Estimated by a model fitted to DFT

crystal, functional, remark, result
film of Ni(111) on LaScO₃(010) (orthorhombic perovskite type), surrogate r2SCAN+rVV10, this method failed a lab check: a work of adhesion's change between two substrates, ideal work of separation (W_sep) 1.4 J m⁻²
Ni₃Se₂(101̄1) grown on Ta₂AlC(0001), surrogate r2SCAN+rVV10, -, separation work 3.3 J m⁻²
Fm-3m TaC(100) on Pm-3m SrMg(100), surrogate r2SCAN+rVV10, -, separation work 1.6 J m⁻²
LiNbO₃(112̄0) grown on Zn₂V₂O₇(111), surrogate r2SCAN+rVV10, -, separation work 1.6 J m⁻²
RhTe(101̄0) grown on Nb(110), surrogate r2SCAN+rVV10, -, separation work 3 J m⁻²
Bi₁₂SiO₂₀(110) grown on LiTa₃O₈(110), surrogate r2SCAN+rVV10, -, separation work 0.5 J m⁻²
BaSnF₆(101̄0) grown on CaWO₄(001), surrogate r2SCAN+rVV10, -, separation work 0.5 J m⁻²
FeNi₃(111) grown on Si(111), surrogate r2SCAN+rVV10, this method failed a lab check: work of separation, separation work 3.5 J m⁻²
MgAg(111) grown on hexagonal YSi₂(112̄0), surrogate r2SCAN+rVV10, -, separation work 1.8 J m⁻²
Fm-3m Ag(100) on F-43m GaAs(110), surrogate r2SCAN+rVV10, this method failed a lab check: work of separation, separation work 1.2 J m⁻²
PtSb(101̄0) grown on Pd₂Si(101̄0), surrogate r2SCAN+rVV10, -, separation work 1.8 J m⁻²
film of Ta(110) on BaWO₄(101) (scheelite type), surrogate r2SCAN+rVV10, this method failed a lab check: a work of adhesion's change between two substrates, ideal work of separation (W_sep) 0.9 J m⁻²
YN(100) grown on LiCl(100), surrogate r2SCAN+rVV10, -, separation work 1 J m⁻²
Au(111) grown on SrBiO₃(011), surrogate r2SCAN+rVV10, this method failed a lab check: work of separation, separation work 0.9 J m⁻²
NiAl(110) grown on tetragonal PbTiO₃(100), surrogate r2SCAN+rVV10, this method failed a lab check: work of separation, separation work 1.7 J m⁻²
V₂C(110) grown on FeRh(110), surrogate r2SCAN+rVV10, -, separation work 4 J m⁻²
Ti₅Si₃(101̄0) grown on Ti₃InN(111), surrogate r2SCAN+rVV10, -, separation work 3.7 J m⁻²
Ir(111) grown on FeAl₆(001), surrogate r2SCAN+rVV10, -, separation work 5.2 J m⁻²
Gd₂BiO₂(101) grown on Ca₂Si(001), surrogate r2SCAN+rVV10, this method failed a lab check: work of separation, separation work 1.2 J m⁻²
V₃S(110) grown on BaS(100), surrogate r2SCAN+rVV10, this method failed a lab check: work of separation, separation work 1 J m⁻²
Se(101̄0) grown on Ba₂TiSi₂O₈(100), surrogate r2SCAN+rVV10, -, separation work 0.4 J m⁻²
PdSi(011) grown on Si₂N₂O(100), surrogate r2SCAN+rVV10, this method failed a lab check: work of separation, separation work 2.4 J m⁻²
P63/mmc Ti2AlN(0001) on C2/c BiVO4(11-1), surrogate r2SCAN+rVV10, this method failed a lab check: work of separation, separation work 3.9 J m⁻²
Li(100) grown on KO(110), surrogate r2SCAN+rVV10, this method failed a lab check: work of separation, separation work 0.7 J m⁻²